Machine-learning estimates for real and hypothetical materials (not calculations).

amorphous Al53Ti29B18 oxide by ML-r2SCAN+rVV10 (remark: a learned potential made the glass) -> energy of formation from the elements -3.11 eV/atom
a-La–Zr–Y–O (17 at.% La, 15.5 at.% Zr, 4.4 at.% Y and 63.1 at.% O) by ML-r2SCAN+rVV10 (remark: a learned potential made the glass) -> energy of formation from the elements -3.74 eV/atom
amorphous Ni7Ge3 alloy by ML-DFT-r2SCAN (remark: a learned potential made the glass) -> energy of formation from the elements -0.19 eV/atom
amorphous B33N63O4 at 3.114 g/cm³ by ML-r2SCAN+rVV10 (remark: a learned potential made the glass) -> energy of formation from the elements -0.73 eV/atom
a-Ca–Hf–Al–O (28.9 at.% Ca, 9.6 at.% Hf, 5.3 at.% Al and 56.1 at.% O) by ML-r2SCAN+rVV10 (remark: a learned potential made the glass) -> energy of formation from the elements -3.33 eV/atom
a-Si–Ga–O (25.8 at.% Si, 9.1 at.% Ga and 65.2 at.% O) by ML-r2SCAN+rVV10 (remark: a learned potential made the glass) -> energy of formation from the elements -2.70 eV/atom
a-Ta–Mg–Nb–Ti–O (16.9 at.% Ta, 10 at.% Mg, 3.7 at.% Nb, 2.7 at.% Ti and 66.8 at.% O) by ML-r2SCAN+rVV10 (remark: a learned potential made the glass) -> energy of formation from the elements -3.04 eV/atom
a-K–Bi–O–N (37.1 at.% K, 19.1 at.% Bi, 36.8 at.% O and 7 at.% N) by ML-r2SCAN+rVV10 (remark: a learned potential made the glass) -> energy of formation from the elements -1.35 eV/atom
amorphous TaCu alloy (atomic ratio Ta:Cu = 72:28) by ML-DFT-r2SCAN (remark: a learned potential made the glass) -> energy of formation from the elements 0.19 eV/atom
a-SiC0.754 (density 2.430 g/cm³) by ML-r2SCAN+rVV10 (remark: a learned potential made the glass) -> energy of formation from the elements 0.30 eV/atom
a-BC:H (23 at.% B, 72 at.% C and 5 at.% H, density 3.063 g/cm³) by ML-r2SCAN+rVV10 (remark: a learned potential made the glass) -> energy of formation from the elements 0.54 eV/atom
amorphous Si70Ca30 oxynitride with 36% N by ML-r2SCAN+rVV10 (remark: a learned potential made the glass) -> energy of formation from the elements -2.40 eV/atom
amorphous Ca54As36Si10 oxide by ML-r2SCAN+rVV10 (remark: a learned potential made the glass) -> energy of formation from the elements -2.67 eV/atom
amorphous Sr35Si27Hf25Al13 oxide by ML-r2SCAN+rVV10 (remark: a learned potential made the glass) -> energy of formation from the elements -3.36 eV/atom
amorphous Co58B42 by ML-DFT-r2SCAN (remark: a learned potential made the glass) -> energy of formation from the elements -0.05 eV/atom
a-Ta–W–Hf–O (15.3 at.% Ta, 8.9 at.% W, 3.6 at.% Hf and 72.2 at.% O) by ML-r2SCAN+rVV10 (remark: a learned potential made the glass) -> energy of formation from the elements -2.81 eV/atom
a-Te–Si–Sc–O–N (23.1 at.% Te, 8.8 at.% Si, 4.8 at.% Sc, 48.1 at.% O and 15.2 at.% N) by ML-r2SCAN+rVV10 (remark: a learned potential made the glass) -> energy of formation from the elements -1.59 eV/atom
amorphous H37B36Te27 at 2.020 g/cm³ by ML-r2SCAN+rVV10 (remark: a learned potential made the glass) -> energy of formation from the elements 0.09 eV/atom
a-GeAsSe (atomic ratio Ge:As:Se = 30:14:56) by ML-r2SCAN+rVV10 (remark: a learned potential made the glass) -> energy of formation from the elements -0.14 eV/atom
a-Hf–Al–O–N (27.2 at.% Hf, 8.6 at.% Al, 57.7 at.% O and 6.4 at.% N) by ML-r2SCAN+rVV10 (remark: a learned potential made the glass) -> energy of formation from the elements -3.41 eV/atom
a-Al–Zr–Mg–O–N (29.4 at.% Al, 10.2 at.% Zr, 4.9 at.% Mg, 27.8 at.% O and 27.8 at.% N) by ML-r2SCAN+rVV10 (remark: a learned potential made the glass) -> energy of formation from the elements -2.29 eV/atom
amorphous Ta37Ca44B19 by ML-DFT-r2SCAN (remark: a learned potential made the glass) -> energy of formation from the elements 0.13 eV/atom
amorphous Si74La26 oxynitride with 71% N by ML-r2SCAN+rVV10 (remark: a learned potential made the glass) -> energy of formation from the elements -1.82 eV/atom
a-Mg–Sr–O (28 at.% Mg, 22 at.% Sr and 50 at.% O) by ML-r2SCAN+rVV10 (remark: a learned potential made the glass) -> energy of formation from the elements -2.88 eV/atom